Neural-network predictions for materials that may not exist (not calculations):

When a-SiO2/(Eu,Ce)Ox/a-HfO2 (interlayer with Eu:Ce = 50:50 and 10.9×10¹⁴ cations cm⁻²) is calculated with ML-r2SCAN (remark: a learned potential made the glass; this method failed a lab check; the HfO2 is largely crystalline), the threshold shift is -0.457 V. When W alloyed with As (T = 400 K) is calculated with ML-r2SCAN, the free energy of segregation to grain boundaries is -1.90 eV. We ran ML-r2SCAN+rVV10 on KInI2 in P21/c, No. 14 and found that its bulk modulus is 12.5 GPa. When Lu2VO5 in P212121 is calculated with ML-r2SCAN+U, the estimated band gap is 1.12 eV. When Y3Ti3InGaO12 in P-1, No. 2 is calculated with ML-r2SCAN+U, the bulk modulus is 166 GPa. When W4Te11SeO48 in P-1, No. 2 is calculated with ML-r2SCAN, the formation energy is -1.25 eV per atom. We ran ML-r2SCAN+rVV10 with HSE06 band edges on Ni(001) on MgO(110) and found that its electron barrier is 3.13 eV. When a (001)-oriented Bi7Ag11Ta5S23 surface in Pm, No. 6 is calculated with an ML model of the study of adsorption in HSE06+D4 (starting from r2SCAN's structures), the adsorption energy of S by HSE06+D4 is -0.22 eV. We ran ML-r2SCAN on Ca3Cr2O7 in Cc (at 300 K) and found that its isotopically pure lattice thermal conductivity is 4.1 W/(m K). When amorphous Ge oxynitride with 37% N is calculated with ML-HSE06 (remark: a learned potential made the glass), the estimated gap with tail states is 3.31 eV. When crystalline PdOs deposited on amorphous SiO2 is calculated with ML-r2SCAN (remark: a learned potential made the glass; this method failed a lab check), the effective work function is 4.81 eV. When GdSnTaO6 in P21/c, No. 14 is calculated with ML-r2SCAN, the estimated band gap is 4.01 eV. When ThTe3 in bilayer form is calculated with ML-r2SCAN+rVV10 (remark: this method failed a lab check), the work of separation is 0.294 J/m². When WB2/4H-SiC(0001) is calculated with ML-r2SCAN, the interface energy is 1.33 J/m². We ran ML-r2SCAN+rVV10 with HSE06 band edges on a Cu2SiS3(010)/rhombohedral Al2O3(11-23) heterostructure and found that its valence offset (film less substrate) is 3.42 eV. When Ru3Tl deposited on amorphous SiO2 is calculated with ML-r2SCAN (remark: a learned potential made the glass), the unrelaxed work of separation is 0.16 J/m².